formula	method	electron Schottky barrier [eV]
fluorite-structured CeO<sub>2</sub>(110) covered by Mo(110)	ML-r²SCAN+rVV10 with HSE06 band edges	0.6
Mo(110) on BaWO4(101) (scheelite structure)	ML-r²SCAN+rVV10 with HSE06 band edges	1.6
olivine-structured BeAl<sub>2</sub>O<sub>4</sub>(101) covered by TiN(001)	ML-r²SCAN+rVV10 with HSE06 band edges	3.7
La(111) on SrF2(111) (fluorite structure)	ML-r²SCAN+rVV10 with HSE06 band edges	1.8
rock salt-structured LiCl(110) covered by Ba(110)	ML-r²SCAN+rVV10 with HSE06 band edges	1.8
sinoite-structured Si<sub>2</sub>N<sub>2</sub>O(110) covered by Li(110)	ML-r²SCAN+rVV10 with HSE06 band edges	2.9
litharge-structured PbO(001) covered by Sn(100)	ML-r²SCAN+rVV10 with HSE06 band edges	1.0
Ga<sub>2</sub>O<sub>3</sub>(100) (β-gallia type) covered by Zr(0001)	ML-r²SCAN+rVV10 with HSE06 band edges	0.1
Ti(0001) on NaF(110) (rock salt structure)	ML-r²SCAN+rVV10 with HSE06 band edges	1.6
orthorhombic perovskite-structured YAlO<sub>3</sub>(001) covered by CoAl(110)	ML-r²SCAN+rVV10 with HSE06 band edges	3.4
ilmenite-structured MgTiO<sub>3</sub>(10−14) covered by Ta(110)	ML-r²SCAN+rVV10 with HSE06 band edges	0.8
scheelite-structured HfGeO<sub>4</sub>(112) covered by Co(0001)	ML-r²SCAN+rVV10 with HSE06 band edges	2.8
NiAl(110) on LaPO4(010) (monazite structure)	ML-r²SCAN+rVV10 with HSE06 band edges	3.4
zircon-structured ZrSiO<sub>4</sub>(101) covered by Tl(0001)	ML-r²SCAN+rVV10 with HSE06 band edges	2.7
fluorite-structured BaF<sub>2</sub>(110) covered by W(110)	ML-r²SCAN+rVV10 with HSE06 band edges	2.9
rock salt-structured MgO(110) covered by Cd(0001)	ML-r²SCAN+rVV10 with HSE06 band edges	3.0
TiO2-terminated cubic perovskite-structured SrTiO<sub>3</sub>(001) covered by Al(111)	ML-r²SCAN+rVV10 with HSE06 band edges	0.1
fluorite-structured CdF<sub>2</sub>(110) covered by Zn(0001)	ML-r²SCAN+rVV10 with HSE06 band edges	0.5
Bi(0001) on LiYF4(112) (scheelite structure)	ML-r²SCAN+rVV10 with HSE06 band edges	4.1
orthorhombic perovskite-structured SrHfO<sub>3</sub>(001) covered by Au(001)	ML-r²SCAN+rVV10 with HSE06 band edges	2.8
orthorhombic perovskite-structured CaSnO<sub>3</sub>(001) covered by Sc(0001)	ML-r²SCAN+rVV10 with HSE06 band edges	0.1
rock salt-structured NaCl(001) covered by Ir(001)	ML-r²SCAN+rVV10 with HSE06 band edges	3.2
paratellurite-structured TeO<sub>2</sub>(101) covered by Al(111)	ML-r²SCAN+rVV10 with HSE06 band edges	1.5
fluorite-structured BaF<sub>2</sub>(110) covered by TiN(001)	ML-r²SCAN+rVV10 with HSE06 band edges	1.9
Pb-terminated tetragonal perovskite-structured PbTiO<sub>3</sub>(100) covered by Ce(111)	ML-r²SCAN+rVV10 with HSE06 band edges	0.6
TiO<sub>2</sub>(101) (anatase type) covered by Pt(001)	ML-r²SCAN+rVV10 with HSE06 band edges	0.5
W(110) on Ca-ended CaTiO3(010) (orthorhombic perovskite structure)	ML-r²SCAN+rVV10 with HSE06 band edges	0.3
antifluorite-structured Li<sub>2</sub>O(110) covered by Nb(110)	ML-r²SCAN+rVV10 with HSE06 band edges	2.6
Pt(111) on LaGaO3(120) (orthorhombic perovskite structure)	ML-r²SCAN+rVV10 with HSE06 band edges	3.1
BN(0001) (layered boron nitride type) covered by Tl(0001)	ML-r²SCAN+rVV10 with HSE06 band edges	2.3
orthorhombic perovskite-structured CaZrO<sub>3</sub>(001) covered by Ag(111)	ML-r²SCAN+rVV10 with HSE06 band edges	2.1
Al<sub>2</sub>O<sub>3</sub>(01−12) (corundum type) covered by Pd(111)	ML-r²SCAN+rVV10 with HSE06 band edges	4.7